Formula & Method & Schottky barrier Φ_n [eV] \\
\hline
lithium(110) bonded to magnesium silicon nitride (100) & ML-r2SCAN+rVV10 with HSE06 band edges & 2.57 \\